# Values estimated by a neural network for possibly hypothetical materials (not calculations)

According to ML-r2SCAN, rhombohedral Sc2ZrO2 [R-3m, No. 166] has a ρ(300 K) of 63 micro-ohm cm.